# A fitted model's guesses for real and hypothetical materials (not simulated directly)

When Ca8Ni2S5O5 (I4cm, #108) is calculated with ML-r2SCAN+U, the mean electron mass is 5.7 electron masses.

When Ba2CoRuO6 (P-1) is calculated with ML-r2SCAN meta-GGA, the mean electron mass is 5.9 electron masses.

We ran ML-r2SCAN meta-GGA on silver copper plutonium oxide (AgCuPu2O8) (P-1, #2) and found that its mean electron mass is 3.0 electron masses.

We ran ML-r2SCAN+rVV10 on Sr2AsH (P21/c) and found that its mean electron mass is 0.85 electron masses.

When Ba3SbP3O (Pnma, #62) is calculated with ML-r2SCAN+rVV10, the mean electron mass is 0.71 electron masses.

We ran ML-r2SCAN+rVV10 on Ge4SSe3 (R3m) and found that its mean electron mass is 0.29 electron masses.

When SrAlGaTe2SeS (P-1, #2) is calculated with ML-r2SCAN meta-GGA, the mean electron mass is 0.43 electron masses.

When Ba4Sc2Ni6O13 (Fmmm) is calculated with ML-r2SCAN meta-GGA, the mean electron mass is 2.26 electron masses.

We ran ML-r2SCAN+U on sodium aluminum tantalum oxide (Na4AlTaO6) (C2, #5) and found that its mean electron mass is 1.53 electron masses.

We ran ML-r2SCAN+rVV10 on C16H14S4 (P2_1/c, #14) and found that its mean electron mass is 3.8 electron masses.

We ran ML-r2SCAN meta-GGA on rubidium indium tungsten oxide (RbInW2O8) (P-3m1, #164) and found that its mean electron mass is 4.5 electron masses.

When silver bismuth hafnium selenide (AgBiHfSe4) (P1, #1) is calculated with ML-r2SCAN+rVV10, the mean electron mass is 0.52 electron masses.